TiCu on ZnO(000-1) | ML-r²SCAN with HSE06 band edges (remark: this method failed a lab check) | barrier height ΦBn: -0.02 eV
amorphous SiO2/HfO2 with an oxide layer of 75% Rh and 25% U | ML-r²SCAN (remark: a learned potential made the glass; this method failed a lab check; the HfO2 is largely crystalline) | Vth change: -0.271 V